Learned estimates of DFT results for materials that may not exist (not simulated directly).

Calculations on K2CuNbS4 (Fddd) with ML-DD-r2SCANH with spin-orbit coupling yield a predicted band gap of 3.76 eV.

With ML-HSE, we obtain for Ga₂PtS₆Sn₂ (R32) a predicted band gap of 1.52 eV.

Calculations on Br₄KPu (C2/m) with ML-HSE yield a predicted band gap of 3.10 eV.

Calculations on ordered Sr₃Si₀.₅Ge₀.₅S₂ (C2/m) with ML-GW (G0W0 from r2SCAN) yield a predicted band gap of 1.18 eV.